Formula, Theory, Remark, Young's modulus [GPa]
"a-Te-Bi (15 at.% Bi, balance Te)", ML-r2SCAN+rVV10, a learned potential made the glass, 20.1
"a-LaYAlON (32.4 at.% La, 10.2 at.% Y, 1.8 at.% Al, 33.3 at.% O and 22.2 at.% N)", ML-r2SCAN+rVV10, a learned potential made the glass, 73
"a-SiWAlON (27.4 at.% Si, 3 at.% W, 3 at.% Al, 63.3 at.% O and 3.3 at.% N)", ML-r2SCAN+rVV10, a learned potential made the glass, 70
amorphous Mg55Ta37Pb8 oxide, ML-r2SCAN+rVV10, a learned potential made the glass, 104
"a-Zr-Ge-Sb-Se (22 at.% Ge, 20 at.% Sb and 17 at.% Se, balance Zr)", ML-r2SCAN+rVV10, a learned potential made the glass, 72
amorphous indium strontium tin oxide (In0.81Sr0.11Sn0.08O1.485), ML-r2SCAN+rVV10, a learned potential made the glass, 101
amorphous Zn73Sn12In10Ga5 oxide, ML-r2SCAN+rVV10, a learned potential made the glass, 102
"a-BSiZrON (18.9 at.% B, 15.1 at.% Si, 3.8 at.% Zr, 54.8 at.% O and 7.5 at.% N)", ML-r2SCAN+rVV10, a learned potential made the glass, 57
"a-Ti-Si-C (28 at.% Si and 27 at.% C, balance Ti, 2.584 g/cm3)", ML-r2SCAN+rVV10, a learned potential made the glass, 205
"Cu-Zr-Si metallic glass (28 at.% Zr and 17 at.% Si, balance Cu)", ML-r²SCAN, a learned potential made the glass; the modulus is about 15% above a fully relaxed glass's, 112
amorphous niobium titanium zirconium oxide (Nb0.36Ti0.34Zr0.3O2.18), ML-r2SCAN+rVV10, a learned potential made the glass, 107
"Ca-Hf-Ni metallic glass (23 at.% Hf and 16 at.% Ni, balance Ca)", ML-r²SCAN, a learned potential made the glass; the modulus is about 15% above a fully relaxed glass's, 24.6
"a-As-Se-Ge (36 at.% Se and 27 at.% Ge, balance As)", ML-r2SCAN+rVV10, a learned potential made the glass, 26.0
amorphous tantalum barium silicon oxide (Ta0.59Ba0.24Si0.17O2.055), ML-r2SCAN+rVV10, a learned potential made the glass, 68
"a-SiYON (36.4 at.% Si, 2.7 at.% Y, 28.6 at.% O and 32.2 at.% N)", ML-r2SCAN+rVV10, a learned potential made the glass, 162
amorphous tantalum titanium scandium oxide (Ta0.71Ti0.21Sc0.08O2.315), ML-r2SCAN+rVV10, a learned potential made the glass, 98